Estimated by a model fitted to DFT

θ-Al2O3, Re in interstitial configuration, q = +2 | ML-predicted HSE06 | activation energy for migration 1.3 eV